Q: What does ML-r2SCAN meta-GGA give for non-crystalline Zn₀.₅₉Ga₀.₂₆In₀.₁₅O₁.₂ (remark: a learned potential made the glass)?
A: The static relative permittivity εr is 12.9.

Q: What does ML-r2SCAN meta-GGA give for non-crystalline Te₀.₆₁B₀.₃₉O₁.₈₀₅ (remark: a learned potential made the glass)?
A: The static relative permittivity εr is 15.2.

Q: What does ML-r2SCAN meta-GGA give for non-crystalline ZrHfLaSiOxNy (Zr:Hf:La:Si = 64:16:14:6, O:N = 86:14) (remark: a learned potential made the glass)?
A: The static relative permittivity εr is 23.6.

Task: estimate the ML-r2SCAN meta-GGA result for non-crystalline Ga₀.₄₁Sn₀.₄Ge₀.₁₉O₁.₇₉₅ (remark: a learned potential made the glass).
Answer: static relative permittivity εr 12.3